These calculated values have been blurred a little, so none is exact.

For the segregation energy (from the interior of Si) of F as an interstitial at the interface of Ge on Si(001) (1.69×10¹⁴ per cm²), approximate DFT-HSE06 yields -0.13 eV.
In approximate DFT-HSE06, the metastable transition level below conduction band (-1/-2) associated with the F-N pair (F_O–N_i) in monoclinic hafnium oxide (remark: F_O–N_i(-2) can rearrange into a lower defect; F_O–N_i can rearrange into a lower defect) is about 2.92 eV.
When the F-Ti pair (F_O–Ti_Hf) in zircon-type hafnium silicate is treated with approximate DFT-HSE06, the binding energy (positive if they attract) (between neutral defects) is 3.2 eV.
The entry for AlP(110) (F-43m) grown on WSe2(0001) (P63/mmc) records the approximate r²SCAN+rVV10 work of separation as 0.13 J/m².
With exchange and correlation described by approximate r²SCAN+rVV10 with HSE06 band edges, the electron barrier from the lower sheet into the upper for a vertical Ca(OH)2/PtTeS heterostructure of monolayers (remark: unreliable, as it has next to no gap) is 4.72 eV.
For the Ba2ZrS4(110) (I4/mmm)/La2Hf2O7(110) (Fd-3m) heterojunction, the conduction offset (film less substrate) expected from approximate r²SCAN+rVV10 with HSE06 band edges is -2.6 eV.
In the case of the Al-H pair (Al_Mg–H_i) in magnesium oxide (MgO) (Fm-3m, cubic), the metastable transition level below conduction band (+2/+1) from approximate DFT-HSE06 is about 1.15 eV.
The approximate r²SCAN+rVV10 with HSE06 band edges functional places the hole barrier for ML InSe in contact with VS2 (remark: this method failed a lab check: a barrier's change between two contacts, against spectra) at about 0.68 eV.
Entry for the F-F pair (F_O–F_O) in theta-alumina: approximate DFT-HSE06 transition level above valence band (+2/0) = 5.24 eV.
